OsCoSb6 (C2/m) by ML-DFT-r2SCAN => largest spin moment within a sphere 0.58 μB
Ca-Hf-Bi compound Ca4Hf4Bi11 (Ccce, no. 68) by ML-DFT-r2SCAN => zero point energy 17.5 meV/atom
BRh5 (P4/mmm, no. 123) by ML-DFT-r2SCAN => absorption of a small sphere in water (700 to 1350 nm) 1.97 μm²/μm³
silver mercury aluminum telluride (AgHg2AlTe4) (Pc, no. 7) by ML-r2SCAN+rVV10 shifted to the HSE06 gap => estimated onset above band gap 0.087 eV
Mg-Pd-Al compound MgPd2Al9 (I4_1/amd, no. 141) by ML-DFT-r2SCAN => mean interband ε2 from 800 to 2500 nm 82.0
titanium aluminum cobalt silicide (Ti24Al3Co2Si3) (P-31m, no. 162) by ML-DFT-r2SCAN => cohesive energy 4.90 eV/atom
Ba4O3S (Pmmm) by ML-r2SCAN+SOC => valence spin splitting coefficient α 0.0000 eV Å
Cs2SiSe4 (C2/m, no. 12) by ML-r2SCAN+rVV10 => estimated gap slope with log volume 0.89 eV